YSn3 on AlN(000-1) was studied in ML-r2SCAN with HSE06 band edges (remark: this method failed a lab check), where its electron barrier equals 2.27 eV.
a ZrSi2 contact on c-BN(110) was studied in ML-r2SCAN with HSE06 band edges (remark: this method failed a lab check), where its electron barrier equals 2.67 eV.
Within ML-r2SCAN with HSE06 band edges, an AuSn contact on Si(111), with interfacial Ca (remark: this method failed a lab check) is found to have an electron barrier of 0.53 eV.
Within ML-r2SCAN with HSE06 band edges, a ScCo contact on SiGe(001) (remark: this method failed a lab check) is found to have an electron barrier of 0.33 eV.
a TaRu contact on GaP(001) was studied in ML-r2SCAN with HSE06 band edges (remark: this method failed a lab check), where its electron barrier equals 1.13 eV.
Within ML-r2SCAN with HSE06 band edges, a RhO2 contact on AlGaN2(10-10) (remark: this method failed a lab check) is found to have an electron barrier of 2.56 eV.
a WN contact on SiGe(110) was studied in ML-r2SCAN with HSE06 band edges (remark: this method failed a lab check), where its electron barrier equals 0.55 eV.
Within ML-r2SCAN with HSE06 band edges, a ZrNi contact on Ge(110) (remark: this method failed a lab check) is found to have an electron barrier of 0.49 eV.